crystal	symmetry	case	theory	remark	result
tetragonal Li8Sn	I4/mmm	-	ML-r2SCAN	-	formation enthalpy -0.17 eV/atom
Zn on GaN(10-10)	-	-	ML-r2SCAN	-	interfacial energy per unit area (γ_int) 1.23 J/m^2
(0001) hexagonal Zn3IrRh surface	P6_3/mmc	-	ML-r2SCAN	-	work function φ 4.65 eV
rhombohedral Bi	R-3m	dilute Ag dopant	ML-r2SCAN+rVV10	-	ΔH_sol (elemental solute reference) 1.09 eV
bcc Mo (110) grown on cubic BeS (110)	-	-	ML-r2SCAN+rVV10	this method failed a lab check	work of separation 1.80 J/m^2
orthorhombic FeB2As2Ru	Pnma	temperature: 300	ML-r2SCAN	-	isotropic average of the lattice thermal conductivity tensor at room temperature without isotopic disorder (phonon Boltzmann equation, r2SCAN meta-GGA) 18.3 W m⁻¹ K⁻¹
rhombohedral Pt3AuCu6	R-3m	-	ML-r2SCAN	-	plasma frequency 6.00 eV
Na2Ra2US5	C2/m	at 300 K	ML-r2SCAN	-	lattice thermal conductivity κ_pure of isotopically pure material 1.80 W m⁻¹ K⁻¹
Bi2Sr2Se5	P-3m1	-	ML-r2SCAN+rVV10	-	predicted E_gap 1.08 eV
triclinic Cu3Ga2Al9O18	P-1	-	ML-r2SCAN	-	shear elastic modulus 98 GPa
Cs2RbScF6	R3	-	ML-r2SCAN	without LO-TO splitting	top zone-centre optical mode 510 1/cm
BaHgO2	C2/m	-	ML-r2SCANh	-	optical dielectric constant 3.60
monolayer MoS2 on Cu3Au(111)	-	-	ML-r2SCAN+rVV10 with HSE06 band edges	this method failed a lab check	n-type Schottky barrier 0.50 eV
monoclinic Li4FeNbSi2O9(O2)	Pm	-	ML-HSE06	-	predicted E_gap 2.60 eV
tetragonal Hf2In	I4/mmm	-	ML-PBEsol + SOC	-	ρ(300 K) 29.4 μΩ cm
crystalline NbTaN2 on a-HfO2	-	-	ML-r2SCAN	a learned potential made the glass; this method failed a lab check	effective workfunction Φ_eff 4.49 eV
hexagonal Cs3Nb2I9	P6_3/mmc	-	ML-HSE06	-	predicted E_gap 1.18 eV
RuRh3O6	Cmmm	-	ML-r2SCAN	-	plasma frequency 2.52 eV
glassy Nb19.1La13.3O67.6	-	-	ML-r2SCAN+rVV10	a learned potential made the glass	mass density ρ_m 5.33 g/cm3
monoclinic Rb6MnCo2TcO10	P2_1/c	-	ML-r2SCAN+U	without LO-TO splitting	top zone-centre optical mode 807 1/cm
hexagonal La	P6_3/mmc	dilute Mg dopant	ML-r2SCAN	-	ΔH_sol (elemental solute reference) -0.10 eV
triclinic C18H24O2	P-1	-	ML-DD-r2SCANH with spin-orbit coupling	-	predicted E_gap 6.36 eV
hexagonal ZrRhSn	P-62c	-	ML-r2SCAN	-	shear elastic modulus 67 GPa
SrHfxSn1−xO3 (x = 0.25)/PbHfO3 grown on PbSnO3(001)	-	-	an ML model of a dielectric-dependent hybrid + SOC	this method failed a lab check	valence band offset ΔE_v (positive if lower in PbHfO3) -1.41 eV